Compound & Symmetry & Case & Theory & Remark & Result \\
\hline
Ca6RuTe2 & P-62m & neutral Ru vacancy, Ru-rich & ML-DFT (r2SCAN) & - & defect formation energy 0.6 eV \\
Cs2Li2Mg3H2F8 & P63 & - & ML-hybrid DFT (HSE06) & - & predicted energy band gap 6.5 eV \\
BiO$_2$(111)/CaSO$_4$(010) & - & - & ML-r2SCAN+rVV10 with HSE06 band edges & - & valence-band edge of the film above that of the substrate 0.3 eV \\
SrLu$_2$H$_4$O$_2$ & I4/mmm, no. 139 & pair of Sr_H and H_Sr antisite defects, charge: 0 & ML-DFT (r2SCAN) & - & defect formation energy E$_{form}$ of a closely spaced antisite pair 5.4 eV \\
TiBiS & P3m1, no. 156 & - & ML-DFT (r2SCAN) & - & intraband plasma frequency 5.2 eV \\
Y6RuTe5 & C2/m & (010) surface & ML-r2SCAN+rVV10 & - & work function φ 3.3 eV \\
K4Rb2Ce4Hf2TeS12 & Pm & - & ML-r2SCAN+rVV10 & - & electron effective mass m* 1.1 m₀ \\
Sn(100) on CaMoO4(001) (scheelite structure) & - & - & ML-r2SCAN+rVV10 with HSE06 band edges & - & electron injection barrier 0.6 eV \\
NaIrSe2 & R-3m & - & ML-hybrid DFT (HSE06) & - & high-frequency dielectric constant 9 \\
Ca$_4$ZrBi$_4$Rh$_6$ & Fmmm, no. 69 & - & ML-DFT (r2SCAN) & - & intraband plasma frequency 2.5 eV \\
Ru$_2$B$_3$ on In$_2$AsP(110) & - & - & ML-DFT (r2SCAN) & - & interface energy per unit area 1.2 J/m² \\
CaGeO$_3$ & Pnma, no. 62 & oxygen-site nitrogen & ML-r2SCAN with HSE06 band edges & further charges may be stable & (0/-1) defect level above the top of the valence band 2.3 eV \\